These calculated values have been blurred a little, so none is exact.

Applied to a vacancy of O next to a vacancy of Sr in tetragonal SrTiO3 (I4/mcm) (remark: sensitive to the host's soft mode; the perfect host can distort, which the reference lacks; the host may rearrange around v_O–v_Sr(+2)), approximate HSE06 gives the metastable double donor level (+2/+1) below E_c as about 2.66 eV.
The approximate HSE06 result for the metastable double acceptor level (−1/−2) below E_c of a C-for-Al substitution paired with interstitial O in sapphire (Al2O3) is 2.6 eV.
Q: What is the approximate HSE06 metastable donor level (+1/0) below E_c for a N vacancy paired with a H interstitial defect in hexagonal BN? A: 3.96 eV.
For Ca on Ga's site next to N on O's site in beta-Ga2O3 (C2/m), the metastable acceptor level (0/−1) below E_c expected from approximate HSE06 is 2.45 eV.
This section concerns a Te-for-As substitution paired with an As vacancy in CuAu-I ordered In0.5Ga0.5As (P-4m2, no. 115, chemically ordered alloy), whose metastable donor level (+1/0) below E_c in approximate HSE06 is 0.26 eV.
Property: metastable acceptor level (0/−1) below E_c; system: Al on La's site next to interstitial O in hexagonal La2O3 (P-3m1); approximate HSE06 value: about 2.40 eV.
For a P-for-C substitution paired with a F interstitial defect in 4H-CSi (remark: P_C–F_i(+2) is lower with its parts further apart), the approximate HSE06 metastable double donor level (+2/+1) below E_c is about 2.58 eV.
If approximate HSE06 is used for interstitial O in ordered Hf0.5Zr0.5O2 (Pc, no. 7, chemically ordered alloy), the resulting metastable double acceptor level (−1/−2) below E_c is about 3.92 eV.
Question: For a vacancy of C next to interstitial H in 3C-SiC (F-43m) (remark: the atom fills the vacancy), what is the metastable triple donor level (+3/+2) below E_c in approximate HSE06? Answer: about 1.3 eV.
When a Hf-for-Al substitution paired with a Hf-for-Al substitution in rhombohedral perovskite AlLaO3 (remark: the host may rearrange around Hf_Al–Hf_Al(0)) is treated with approximate HSE06, the metastable donor level (+1/0) below E_c is about 0.87 eV.
Turning to a N-for-O substitution paired with a Sr-for-La substitution in hexagonal La2O3 (remark: the host may rearrange around N_O–Sr_La(+1); the host may rearrange around N_O–Sr_La(0)), the approximate HSE06 metastable donor level (+1/0) below E_c amounts to 3.36 eV.
Next is a Mg-for-Si substitution paired with a H interstitial defect in low quartz (O2Si) (remark: Mg_Si–H_i(-3) is lower with its parts further apart; the host may rearrange around Mg_Si–H_i(-3); Mg_Si–H_i(-3) may not be converged), where approximate HSE06 puts the metastable triple acceptor level (−2/−3) below E_c at 0.93 eV.
Here the metastable double donor level (+2/+1) below E_c for a substitutional As impurity paired with interstitial Si in diamond cubic Si is given by approximate HSE06 as 1.57 eV.
For a Ca-for-Zr substitution paired with a F-for-O substitution in monoclinic O2Zr (remark: the host may rearrange around Ca_Zr–F_O(+1)), the metastable donor level (+1/0) below E_c expected from approximate HSE06 is about 3.81 eV.
